Learned estimates of DFT results for known or invented materials

* Sr4Sb6S13 (Amm2): an ML model of a calculation of effective masses (r²SCAN on HSE06's structure, without spin-orbit coupling) mean hole mass 0.89 mₑ
* SrCr2PbO8 (I-4m2): ML-r²SCAN+U hole mass 2.31 m_e
* Sm3NS3 (Pnma): ML-r2SCAN hole mass 1.46 m_e
* LiTm(SO4)2 (P21/m): ML-r2SCAN hole mass 5.6 m_e
* C13H11N3O3Se (C2): ML-r²SCAN+rVV10 hole mass 7.2 m_e
* CaMn3S4 (I212121): ML-r2SCAN hole mass 2.96 m_e
* Ba2VReO8 (I-4): ML-r2SCAN hole mass 6.3 m_e
* Rb2NpCl6 (P42/mnm): ML-r²SCAN+U hole mass 21.5 m_e
* BaCaSnO3 (C2/m): ML-r2SCAN hole mass 0.95 m_e
* TlIn2H8N2Cl9 (P1): ML-r²SCAN+rVV10 hole mass 3.6 m_e
* SbInO3 (C2/c): ML-r2SCAN hole mass 3.09 m_e
* Tl2HfO3 (F-43m): ML-r2SCAN hole mass 1.44 m_e
* Na2AsPH4O6 (R3): ML-r2SCAN hole mass 10.2 m_e
* Tl2Se3 (Pnma): ML-r²SCAN+rVV10 hole mass 0.75 m_e
* CsZnCl3 (P63/mmc): ML-r2SCAN hole mass 2.65 m_e
* CsK2RbNa4Br8 (P3m1): ML-r²SCAN+rVV10 hole mass 3.7 m_e
* CsHfAgP2Au2Se9 (C2/m): ML-r²SCAN+rVV10 hole mass 1.14 m_e
* C16H12BF4FeNO2 (P-1): ML-r²SCAN+rVV10 hole mass 23.8 m_e
* GeI2 (P42/nmc): ML-r²SCAN+rVV10 hole mass 0.94 m_e
* C14H6Br2O2 (P-1): ML-r2SCAN hole mass 4.7 m_e
* CaGeO(BO3) (Pnma): ML-r²SCAN+U hole mass 4.8 m_e
* RaSn3O4 (P-62c): ML-r2SCAN hole mass 1.22 m_e
* V3Si4Ag3O16F5 (P21/c): ML-r²SCAN+rVV10 hole mass 5.9 m_e
* Li10Lu10O19 (Imm2): ML-r2SCAN hole mass 1.24 m_e
* FeGa2(PO4)3 (C2): ML-r²SCAN+U hole mass 11.4 m_e
* UOCl (C2/m): ML-r²SCAN+rVV10 hole mass 14.1 m_e
* SrCaAuP (F-43m): ML-r2SCAN hole mass 0.176 m_e
* double perovskite LiLa2TaO6: ML-r2SCAN hole mass 4.0 m_e
* C2H8SbNaO6P2 (P-1): ML-r²SCAN+rVV10 hole mass 4.8 m_e
* LiSb3O8 (P21/c): ML-r2SCAN hole mass 3.9 m_e
* K2Ba2ThAl2O8 (P21): ML-r2SCAN hole mass 7.9 m_e
* K4PtSb2S8 (P-1): ML-r²SCAN+rVV10 hole mass 4.0 m_e